Surrogate-model predictions

We ran ML-estimated r2SCAN+rVV10 on hexagonal WN(10-10) grown on hexagonal TaSi2(0001) and found that its interfacial work of separation is 2.4 J m⁻². We ran ML-estimated r2SCAN+rVV10 on a film of Ni(111) on Sc-terminated ScB2(0001) (aluminium diboride type) (remark: this method has passed no lab check, and failed one on pairs that react) and found that its interfacial work of separation is 4.5 J m⁻². When P-6m2 MoC(11-20) on I41/amd YPO4(110) is calculated with ML-estimated r2SCAN+rVV10 (remark: this method failed a lab check: work of separation), the interfacial work of separation is 1.8 J m⁻². We ran ML-estimated r2SCAN+rVV10 on a film of Bi(0001) on OsO2(110) (rutile type) (remark: this method has passed no lab check, and failed one on pairs that react) and found that its interfacial work of separation is 1 J m⁻². We ran ML-estimated r2SCAN+rVV10 on a film of Os(0001) on ZrO2(111) (baddeleyite structure) (remark: this method failed a lab check: a work of adhesion's change between two substrates) and found that its interfacial work of separation is 1.6 J m⁻². We ran ML-estimated r2SCAN+rVV10 on monoclinic Ni3Sn4(100) grown on cubic HoRh(110) and found that its interfacial work of separation is 2.7 J m⁻². We ran ML-estimated r2SCAN+rVV10 on P63/mmc Re(10-11) on I41md NbAs(101) and found that its interfacial work of separation is 4.3 J m⁻². When cubic LaRh2(100) grown on rhombohedral KLaO2(10-14) is calculated with ML-estimated r2SCAN+rVV10 (remark: this method failed a lab check: work of separation), the interfacial work of separation is 1.4 J m⁻². When Fm-3m GdSb(100) on P63/mmc SrCuAs(0001) is calculated with ML-estimated r2SCAN+rVV10 (remark: this method failed a lab check: work of separation), the interfacial work of separation is 0.8 J m⁻². We ran ML-estimated r2SCAN+rVV10 on cubic VRh3(100) grown on rhombohedral NaInSe2(10-11) (remark: this method failed a lab check: work of separation) and found that its interfacial work of separation is 2.4 J m⁻². We ran ML-estimated r2SCAN+rVV10 on hexagonal Mg(10-11) grown on trigonal CaMg2Sb2(10-11) (remark: this method failed a lab check: work of separation) and found that its interfacial work of separation is 0.7 J m⁻². We ran ML-estimated r2SCAN+rVV10 on cubic DyH2(111) grown on hexagonal YCu5(0001) and found that its interfacial work of separation is 2.1 J m⁻².